Surrogate-model predictions for real and hypothetical materials

With ML-HSE06+SOC, we obtain for the CdTe0.75S0.25–AlSb heterointerface, (110) orientation, at the in-plane lattice constant of GaSb (remark: this method failed a lab check) a valence-band edge of CdS0.25Te0.75 above that of AlSb of -0.47 eV.

With ML-HSE06+SOC, we obtain for the Ga0.75In0.25As–GaP0.4375As0.5625 heterointerface, (001) orientation, at the in-plane lattice constant of GaAs (remark: this method failed a lab check) a valence-band edge of In0.25Ga0.75As above that of GaAs0.5625P0.4375 of 0.24 eV.

Calculations on the Ge0.875Si0.125–Ga0.625In0.375P heterointerface, (001) orientation, at the in-plane lattice constant of Si0.25Ge0.75 with ML-HSE06+SOC (remark: this method failed a lab check) yield a valence-band edge of Si0.125Ge0.875 above that of In0.375Ga0.625P of 0.88 eV.

Calculations on the Al0.1875Ga0.8125As0.8125P0.1875–GaSb0.1875As0.8125 heterointerface, (001) orientation, at the in-plane lattice constant of GaAs with ML-HSE06+SOC (remark: this method failed a lab check) yield a valence-band edge of Al0.1875Ga0.8125As0.8125P0.1875 above that of GaAs0.8125Sb0.1875 of -0.47 eV.

With ML-HSE06+SOC, we obtain for the Ga0.75Al0.25As–Al0.6875In0.3125Sb heterointerface, (001) orientation, at the in-plane lattice constant of InAs (remark: this method failed a lab check) a valence-band edge of Al0.25Ga0.75As above that of In0.3125Al0.6875Sb of -0.25 eV.

Calculations on the Cd0.4375Hg0.5625S–Mg0.75Hg0.25Se heterointerface, (001) orientation, at the in-plane lattice constant of GaAs with ML-HSE06+SOC (remark: this method failed a lab check) yield a valence-band edge of Hg0.5625Cd0.4375S above that of Hg0.25Mg0.75Se of 0.09 eV.

With ML-HSE06+SOC, we obtain for In0.3125Ga0.6875Sb/Al0.75Ga0.25As0.5Sb0.5 on InP(001) (remark: this method failed a lab check) a valence-band edge of In0.3125Ga0.6875Sb above that of Al0.75Ga0.25As0.5Sb0.5 of 0.94 eV.

With ML-HSE06+SOC, we obtain for the GaP0.625As0.375–AlSb0.875As0.125 heterointerface, (001) orientation, at the in-plane lattice constant of AlP0.5625Sb0.4375 (remark: this method failed a lab check) a valence-band edge of GaAs0.375P0.625 above that of AlAs0.125Sb0.875 of -0.47 eV.

With ML-HSE06+SOC, we obtain for the Ga0.75In0.25As–Ga heterointerface, (110) orientation, at the in-plane lattice constant of Ge (remark: this method failed a lab check) a valence-band edge of In0.25Ga0.75As above that of Ga of 0.02 eV.

Calculations on the Cd0.625Hg0.375S–Al0.75In0.25As heterointerface, (001) orientation, at the in-plane lattice constant of Hg0.375Cd0.625S with ML-HSE06+SOC (remark: this method failed a lab check) yield a valence-band edge of Hg0.375Cd0.625S above that of In0.25Al0.75As of -0.75 eV.

Calculations on the In0.5625Ga0.4375As0.0625P0.9375–GaSb heterointerface, (001) orientation, at the in-plane lattice constant of Zn0.5625Cd0.4375Se with ML-HSE06+SOC (remark: this method failed a lab check) yield a valence-band edge of In0.5625Ga0.4375As0.0625P0.9375 above that of GaSb of -1.19 eV.

Calculations on the GaP–Ga0.6875In0.3125P heterointerface, (001) orientation, at the in-plane lattice constant of InP with ML-HSE06+SOC (remark: this method failed a lab check) yield a valence-band edge of GaP above that of In0.3125Ga0.6875P of 0.13 eV.